Learned estimates of DFT results for real and hypothetical materials (not simulated directly):

U5Ra6Ba4O25 (space group Pnma, orthorhombic)
functional: ML-r2SCAN meta-GGA
maximum phonon gap: 47 cm-1

Sb(0001)/Hf-terminated SrHfO3(010) interface
functional: ML-r2SCAN+rVV10
remark: this method failed a lab check
θc: 57 deg

C14H16N2 (space group P21/c)
functional: ML-r2SCAN+rVV10
predicted dE_g/d ln V: 1.27 eV

SnHfO4 (space group C2/m, monoclinic)
functional: ML-r2SCAN+U
predicted dE_g/d ln V: -8.49 eV